| compound | space group | system | functional | remark | result |
|---|---|---|---|---|---|
| orthorhombic Ni2MnTe3 | Pmmn | - | ML-r2SCAN+rVV10 | - | plasma energy 2.83 eV |
| monoclinic SrBaFeNbO6(0 1 0) surface | P21 | - | ML-r²SCAN | - | γ_surf 1.14 J/m^2 |
| crystalline ZrAlN2 on amorphous Al2O3 with 7 O/nm² between them | - | - | ML-r²SCAN | a learned potential made the glass; this method failed a lab check | effective work function of the metal on the dielectric 5.34 eV |
| ScGa2/Cd2SeTe(001) metal-semiconductor junction | - | - | ML-r²SCAN | - | energy per unit interface area -0.02 J/m^2 |
| Te-As-Sb glass (28 at.% As and 8 at.% Sb, balance Te) | - | - | an ML model of a learned potential | - | ρ 5.65 g/cc |
| junction between Zn0.9375Mg0.0625S0.6875Te0.3125 and Hg0.125Zn0.6875Cd0.0625Mg0.125S0.9375Se0.0625 on a (110) Ge substrate | - | - | ML-HSE06 with spin–orbit coupling | this method failed a lab check | valence-band offset (Zn0.9375Mg0.0625S0.6875Te0.3125 minus Hg0.125Zn0.6875Cd0.0625Mg0.125S0.9375Se0.0625) 0.78 eV |
| monoclinic NaBaO2 | C2/m | neutral V_Na center, μ_Na at the Na-rich limit | ML-r2SCAN+U | - | defect formation enthalpy ΔHf 2.93 eV |
| tetragonal Ba2Mg | I4/mcm | - | ML-r²SCAN | - | plasma energy 2.23 eV |
| junction between β-AlGaO3 and β-Ga0.5Al1.5O3 on a (010) β-Ga2O3 substrate | - | - | an ML model of a dielectric-dependent hybrid with spin–orbit coupling | this method failed a lab check | conduction-band offset (β-Al1.5Ga0.5O3 minus β-AlGaO3) 0.38 eV |
| AgInSe2 | I-42d | (116) surface, from the bulk band edges | ML-r²SCAN | - | VBM depth below vacuum 5.58 eV |
| BaCu3Al2 | Cmmm | - | ML-r²SCAN | - | plasma energy 4.74 eV |
| monoclinic Ba2AlTe4 | P21/m | - | ML-r2SCAN+rVV10 | - | formation energy -1.42 eV atom⁻¹ |